Machine-learning estimates, not calculations

| formula | method | remark | interfacial work of separation [J/m2] |
|---|---|---|---|
| Pnma Pt3Ge2(100) on Pbam Y4C5(110) | estimated r2SCAN+rVV10 | - | 3.12 |
| Fm-3m PtSn2(111) on Pm-3m YAg(111) | estimated r2SCAN+rVV10 | - | 2.29 |
| SiC(110) (F-43m) covered by cubic YZn(110) | estimated r2SCAN+rVV10 | this method failed a lab check: work of separation | 3.06 |
| wurtzite-stannite Cu<sub>2</sub>MgSiS<sub>4</sub>(010) covered by rutile-type RuO<sub>2</sub>(110) | estimated r2SCAN+rVV10 | this method failed a lab check: work of separation | 1.07 |
| orthorhombic CuTe(001) covered by hexagonal Cr<sub>2</sub>AlC(0001) | estimated r2SCAN+rVV10 | - | 2.27 |
| rhombohedral HgIn(11-20) covered by cubic LaMg<sub>2</sub>(110) | estimated r2SCAN+rVV10 | - | 1.99 |
| tetragonal CaMoO<sub>4</sub>(001) covered by TiSi<sub>2</sub>(010) (Cmcm) | estimated r2SCAN+rVV10 | this method failed a lab check: work of separation | 1.84 |
| chalcopyrite AgAlTe<sub>2</sub>(110) covered by CuAu-type NbIr(100) | estimated r2SCAN+rVV10 | this method failed a lab check: work of separation | 2.25 |
| P4/mbm V3B2(201) on Fm-3m Co2MnSi(110) | estimated r2SCAN+rVV10 | - | 4.99 |
| cubic BP(100) covered by cubic CaS(100) | estimated r2SCAN+rVV10 | - | 0.9 |
| hexagonal PtSn(10-11) covered by cubic ZrIr<sub>3</sub>(100) | estimated r2SCAN+rVV10 | - | 3.66 |
| Fd-3m ZnAl2O4(110) on Cmcm Sr2Ta2O7(010) | estimated r2SCAN+rVV10 | - | 1.16 |
| Pm-3m TmMg(110) on Fm-3m YH2(111) | estimated r2SCAN+rVV10 | - | 1.57 |
| tetragonal TaMoN(001) covered by rhombohedral Bi(0001) | estimated r2SCAN+rVV10 | - | 0.83 |
| monoclinic CoGe(110) covered by A15 W(111) | estimated r2SCAN+rVV10 | - | 5.33 |
| P2/c GdTaO4(010) on Cmc21 ZrGeTe4(010) | estimated r2SCAN+rVV10 | - | 0.25 |
| TiAl(101) on MoC(10−11) (tungsten carbide structure) | estimated r2SCAN+rVV10 | this method has passed no lab check, and failed one on pairs that react | 3.77 |
| cubic ZrO<sub>2</sub>(111) covered by trigonal Nd<sub>2</sub>O<sub>2</sub>Se(0001) | estimated r2SCAN+rVV10 | - | 1.64 |
| cubic BaTe(100) covered by C-type Lu<sub>2</sub>Si<sub>2</sub>O<sub>7</sub>(110) | estimated r2SCAN+rVV10 | - | 0.49 |
| β-Ta<sub>2</sub>N(10-10) covered by monoclinic Pd<sub>5</sub>B<sub>2</sub>(100) | estimated r2SCAN+rVV10 | - | 4.15 |
| Au(111) on SiC(10−10) (4H structure) | estimated r2SCAN+rVV10 | this method failed its lab check | 2.53 |
| orthorhombic AlO<sub>2</sub>H(100) covered by rock-salt NbN(100) | estimated r2SCAN+rVV10 | this method failed a lab check: work of separation | 0.57 |
| rhombohedral Ge<sub>4</sub>As<sub>2</sub>Te<sub>7</sub>(0001) covered by tetragonal Nb<sub>5</sub>Te<sub>4</sub>(110) | estimated r2SCAN+rVV10 | this method failed a lab check: work of separation | 0.36 |
| Fm-3m VH2(111) on Pm-3m YZn(111) | estimated r2SCAN+rVV10 | - | 2.13 |